# A fitted model's guesses for materials that may not exist (not simulated directly)

Ca3YAg4 (P4/mmm) by ML-r²SCAN → imaginary part of the interband dielectric function at 0.75 eV 16
LaPd4Si2 (P42/mnm) by ML-r²SCAN → imaginary part of the interband dielectric function at 0.75 eV 49
Ta2CuAl3 (P4/mmm, tetragonal) by ML-r²SCAN → imaginary part of the interband dielectric function at 0.75 eV 43
Ca3Cu3Ge (C2/m, monoclinic) by ML-r²SCAN → imaginary part of the interband dielectric function at 0.75 eV 43